# A fitted model's guesses for known or invented materials (not simulated directly)

At the ML-r2SCAN+rVV10 level, the Bi$_2$O$_3$($\bar{1}$01)/Os(0001) interface (remark: this method failed a lab check) shows an equilibrium wetting angle θ$_{eq}$ of 131 deg.
At the ML-DFT-r2SCAN level, MnCo$_3$Ga$_2$ in No. 164 shows an ε$_2$^inter(2 eV) of 18.6.
According to ML-DFT-r2SCAN, Zr$_3$Mn$_2$Zn$_7$ in No. 166 has a worst-axis ρ$_{0λ}$ of 34.0 ×10⁻¹⁶ Ω m².
At the ML-DFT-r2SCAN level, LaCa2Au6 in Immm shows a spectral width of the hyperbolic regime of 0.000 eV.
According to ML-r2SCAN+rVV10 shifted to the HSE06 gap, ordered KI$_{0.5}$Cl$_{0.5}$ in No. 166 has a direct absorption onset at α = 10 μm⁻¹ of 6.04 eV.
According to ML-PBE0, Cs$_3$FeMo$_2$(SO$_4$)$_6$ in No. 147 has a lowest energy among non-FM spin configurations, referenced to FM of -4 meV per magnetic atom.
According to ML-DFT-r2SCAN, RbLaCr$_2$O$_8$ in No. 119 has an energy difference between the first and second conduction bands of 0.25 eV.
At the ML-DFT-r2SCAN level, Fe$_4$B in No. 8 shows a N(E$_F$) of 0.459 per eV per atom.